ML-DFT (r2SCAN) gives the (20-3) surface of K2Zr6O13 (space group C2/m) (from the bulk band edges) an ionization potential of 6.36 eV. ML-hybrid DFT (HSE06) gives the (001) surface of SBr2O6 (space group C2/c) (from the bulk band edges) an ionization potential of 8.55 eV. ML-DFT (r2SCAN) predicts that a (001)-oriented surface of C14H19NO5 (space group P1) (from the bulk band edges) has an ionization potential of 5.31 eV. ML-DFT (r2SCAN) predicts that a (10-1)-oriented surface of Cs2RbFe(CP)6 (space group P21/c) (from the bulk band edges) has an ionization potential of 4.93 eV. ML-hybrid DFT (HSE06) predicts that the (0001) surface of CsBi(SO4)2 (space group R-3) (from the bulk band edges) has an ionization potential of 6.39 eV. ML-hybrid DFT (HSE06) predicts that the (001) surface of Na2Mg3F8 (space group C2/m) (from the bulk band edges) has an ionization potential of 9.36 eV. ML-hybrid DFT (HSE06) gives a (001)-oriented surface of Pb8H16CoO12 (space group P-1) (from the bulk band edges) an ionization potential of 5.13 eV. ML-r²SCAN+rVV10 gives a (11-20)-oriented surface of Na6MnSe4 (space group P63mc) (from the bulk band edges) an ionization potential of 3.48 eV. ML-hybrid DFT (HSE06) predicts that a (11-22)-oriented surface of SrCuTeO6 (space group P312) (from the bulk band edges) has an ionization potential of 7.56 eV. ML-DFT (r2SCAN) gives a (11-20)-oriented surface of LiPr2SbO6 (space group P3m1) (from the bulk band edges) (remark: 4f levels left out) an ionization potential of 6.53 eV. ML-DFT (r2SCAN) gives a (001)-oriented surface of TlTeO2(NO3) (space group Pbcn) (from the bulk band edges) an ionization potential of 6.85 eV. ML-DFT (r2SCAN) gives a (110)-oriented surface of Sr4In6O13 (space group Iba2) (from the bulk band edges) an ionization potential of 4.57 eV. ML-hybrid DFT (HSE06) predicts that a (11-20)-oriented surface of 6H-Ba3NdRu2O9 (from the bulk band edges) (remark: 4f levels left out) has an ionization potential of 4.87 eV. ML-hybrid DFT (HSE06) predicts that a (201)-oriented surface of RaTa2O6 (space group Pmma) (from the bulk band edges) has an ionization potential of 6.97 eV. ML-hybrid DFT (HSE06) predicts that a (01-12)-oriented surface of CoMoCl6 (space group R-3) (from the bulk band edges) has an ionization potential of 7.57 eV. ML-r²SCAN+rVV10 predicts that a (001)-oriented surface of BaLaAuS3 (space group Cmcm) (from the bulk band edges) has an ionization potential of 4.91 eV. ML-r²SCAN+U gives a (10-12)-oriented surface of MnRu2O6 (space group P-31m) (from the bulk band edges) an ionization potential of 6.28 eV. ML-r²SCAN+rVV10 predicts that a (010)-oriented surface of Ba2LaInTe5 (space group Cmc21) (from the bulk band edges) has an ionization potential of 5.62 eV. ML-hybrid DFT (HSE06) gives a (010)-oriented surface of CrSi23O48 (space group P1) (from the bulk band edges) an ionization potential of 8.52 eV. ML-hybrid DFT (HSE06) gives a (10-10)-oriented surface of BiTiSbO6 (space group P-31c) (from the bulk band edges) an ionization potential of 6.39 eV. ML-hybrid DFT (HSE06) gives a (131)-oriented surface of ZnSb2O6 (space group Pbcn) (from the bulk band edges) an ionization potential of 8.98 eV. ML-hybrid DFT (HSE06) gives a (0001)-oriented surface of In2BAs3O12 (space group P63/m) (from the bulk band edges) an ionization potential of 8.54 eV. ML-DFT (r2SCAN) gives a (001)-oriented surface of Mg3V2O8 (space group C2/m) (from the bulk band edges) an ionization potential of 7.08 eV. ML-hybrid DFT (HSE06) predicts that a (121)-oriented surface of LaGaO3 (space group Pnma) (from the bulk band edges) has an ionization potential of 7.54 eV.